ML estimates for known or invented materials:

We ran ML-r2SCAN with HSE06 band edges on antisite Be on the Ag sublattice in Ag2BeGeS4 in No. 121 (remark: further charges may be stable) and found that its (0/+1) CTL above the VBM is 1.76 eV.